Q: What does ML-hybrid DFT (HSE06) give for a Sr-for-Ba substitution in BaAgScSe₃ (P2₁/m, monoclinic) (remark: further charges may be stable)?
A: The E(+/0) - E_VBM is 0.01 eV.

Task: estimate the ML-r2SCAN with HSE06 band edges result for a Si-for-B substitution in Ba₇Zr(BO₃)₆ (R-3, rhombohedral) (remark: further charges may be stable).
Answer: E(+/0) - E_VBM 4.00 eV

Task: estimate the ML-hybrid DFT (HSE06) result for an O vacancy in Cd₂TiO₃F₂ (P4/nmm, tetragonal) (remark: further charges may be stable).
Answer: E(+/0) - E_VBM 2.93 eV

Task: estimate the ML-r2SCAN with HSE06 band edges result for a C-for-O substitution in LuNbO₄ (lutetium niobate) (P2/c, monoclinic) (remark: further charges may be stable).
Answer: E(+/0) - E_VBM 2.96 eV

Q: What does ML-r2SCAN with HSE06 band edges give for Cl on O's site in YB3O6 (P21/c) (remark: further charges may be stable)?
A: The E(+/0) - E_VBM is 5.60 eV.

Q: What does ML-hybrid DFT (HSE06) give for As on Te's site in Ag2CdGeTeSe3 (Cm) (remark: further charges may be stable)?
A: The E(+/0) - E_VBM is 0.02 eV.

Task: estimate the ML-r2SCAN with HSE06 band edges result for a C-for-O substitution in diopside-type CaMgGe₂O₆ (remark: further charges may be stable).
Answer: E(+/0) - E_VBM 2.95 eV

Q: What does ML-r2SCAN with HSE06 band edges give for interstitial Li in ZnMo₂O₇ (P2₁, monoclinic) (remark: further charges may be stable)?
A: The E(+/0) - E_VBM is 3.79 eV.

Task: estimate the ML-r2SCAN with HSE06 band edges result for interstitial O in SnTi3O8 (P-1) (remark: further charges may be stable).
Answer: E(+/0) - E_VBM 1.31 eV

Task: estimate the ML-DD-RSH-CAM result for F vacancy in KNiF5 (P212121) (remark: further charges may be stable).
Answer: E(+/0) - E_VBM 2.76 eV

Task: estimate the ML-DD-RSH-CAM result for a Ni-for-Mo substitution in BaMo₄O₈(PO₄)₂ (I-42m, tetragonal) (remark: further charges may be stable).
Answer: E(+/0) - E_VBM 1.13 eV

Q: What does ML-r2SCAN+rVV10 with HSE06 band edges give for a Tm-for-Cd substitution in Cu₂CdGeTe₂Se₂ (C2, monoclinic) (remark: further charges may be stable; 4f levels left out)?
A: The E(+/0) - E_VBM is 0.76 eV.

Task: estimate the ML-r2SCAN with HSE06 band edges result for a C-for-N substitution in InAlN₂ (I-42d, tetragonal) (remark: further charges may be stable).
Answer: E(+/0) - E_VBM 0.64 eV

Q: What does ML-r2SCAN with HSE06 band edges give for a N-for-O substitution in ScAlO₃ (scandium aluminate) (Pnma, orthorhombic) (remark: further charges may be stable)?
A: The E(+/0) - E_VBM is 1.56 eV.

Task: estimate the ML-r2SCAN with HSE06 band edges result for interstitial O in Sr₂PoTeW₄O₁₈ (P2/m, monoclinic) (remark: further charges may be stable).
Answer: E(+/0) - E_VBM 0.95 eV

Task: estimate the ML-hybrid DFT (HSE06) result for a Fe-for-Mg substitution in MgZnSeS (P3m1, trigonal) (remark: further charges may be stable).
Answer: E(+/0) - E_VBM 0.80 eV

Q: What does ML-hybrid DFT (HSE06) give for a Li-for-Zn substitution in MgZnO₂ (R-3m, rhombohedral) (remark: further charges may be stable)?
A: The E(+/0) - E_VBM is 0.12 eV.

Q: What does ML-r2SCAN with HSE06 band edges give for antisite Sc on the Zn sublattice in ZnScGaO₄ (R3m, rhombohedral) (remark: further charges may be stable)?
A: The E(+/0) - E_VBM is 4.25 eV.

Task: estimate the ML-r2SCAN with HSE06 band edges result for a Cr-for-Mg substitution in Mg₂AlInAg₂Se₆ (C2/c, monoclinic) (remark: further charges may be stable).
Answer: E(+/0) - E_VBM 0.53 eV

Task: estimate the ML-r2SCAN with HSE06 band edges result for S on Al's site in ZnAl2S4 (Pc) (remark: further charges may be stable).
Answer: E(+/0) - E_VBM 1.26 eV

Task: estimate the ML-r2SCAN with HSE06 band edges result for Cl on O's site in Hf3ZrO8 (P1) (remark: further charges may be stable).
Answer: E(+/0) - E_VBM 5.04 eV

Task: estimate the ML-r2SCAN+rVV10 with HSE06 band edges result for an Al-for-Mg substitution in Mg₂Sn₂As₃P (C2, monoclinic) (remark: further charges may be stable).
Answer: E(+/0) - E_VBM 1.47 eV

Q: What does ML-DD-RSH-CAM give for Li on Sr's site in SrBi2Nb2O9 (Cmc21) (remark: further charges may be stable)?
A: The E(+/0) - E_VBM is 1.14 eV.

Q: What does ML-r2SCAN+rVV10 with HSE06 band edges give for interstitial Se in ScPSe3S (P-1) (remark: further charges may be stable)?
A: The E(+/0) - E_VBM is 0.70 eV.